Formula & Functional & Remark & Unrelaxed W$_{sep}$ [J/m2] \\
\hline
largely disordered AlIr on an Al$_2$O$_3$ substrate & ML-r2SCAN & a learned potential made the glass & 2.71 \\
crystalline TiN on a HfO$_2$ substrate & ML-r2SCAN & a learned potential made the glass & 1.80 \\
AlRu on a HfSiO$_4$ substrate & ML-r2SCAN & a learned potential made the glass & 1.36 \\
AlPb on an Al$_2$O$_3$ substrate & ML-r2SCAN & a learned potential made the glass & 0.78 \\
Ta$_3$Cr on a HfSiO$_4$ substrate & ML-r2SCAN & a learned potential made the glass & 2.21 \\
crystalline W3Ru on amorphous ZrO2 with 2 O/nm² between them & ML-r2SCAN & a learned potential made the glass & 3.28 \\
Ru3Pt on amorphous SiO2 & ML-r2SCAN & a learned potential made the glass & 0.67 \\
crystalline Mo$_3$Pd on an Al$_2$O$_3$ substrate & ML-r2SCAN & a learned potential made the glass & 2.12 \\
crystalline La3Ni on amorphous Al2O3 & ML-r2SCAN & a learned potential made the glass & 3.43 \\
CrBa on an Al$_2$O$_3$ substrate & ML-r2SCAN & a learned potential made the glass & 2.15 \\
largely disordered Zn$_3$Ba on a HfO$_2$ substrate & ML-r2SCAN & a learned potential made the glass & 2.06 \\
crystalline Ag$_3$Mg on a ZrO$_2$ substrate, interfacial oxygen 4.5 nm⁻² & ML-r2SCAN & a learned potential made the glass & 3.93 \\
crystalline TaAlN$_2$ on an Al$_2$O$_3$ substrate & ML-r2SCAN & a learned potential made the glass & 2.26 \\
crystalline Hf3NbN4 on amorphous HfO2 with 4.5 O/nm² between them & ML-r2SCAN & a learned potential made the glass & 5.35 \\
W$_3$Re on a SiO$_2$ substrate & ML-r2SCAN & a learned potential made the glass & 1.85 \\
largely disordered Be3Al on amorphous Al2O3 & ML-r2SCAN & a learned potential made the glass & 2.29 \\
PtGa on a HfO$_2$ substrate & ML-r2SCAN & a learned potential made the glass & 1.21 \\
HfZr on a SiO$_2$ substrate & ML-r2SCAN & a learned potential made the glass & 3.23 \\
largely disordered BeZr on a ZrO$_2$ substrate & ML-r2SCAN & a learned potential made the glass & 4.33 \\
Ca$_3$Al on an Al$_2$O$_3$ substrate & ML-r2SCAN & a learned potential made the glass & 2.76 \\
largely disordered CrZr on amorphous ZrO2 & ML-r2SCAN & a learned potential made the glass & 4.40 \\
TiSi on a HfSiO$_4$ substrate & ML-r2SCAN & a learned potential made the glass & 1.49 \\
crystalline PtTa on a HfO$_2$ substrate, interfacial oxygen 2 nm⁻² & ML-r2SCAN & a learned potential made the glass & 3.65 \\
largely disordered PtY on amorphous Al2O3 with 7 O/nm² between them & ML-r2SCAN & a learned potential made the glass & 3.19 \\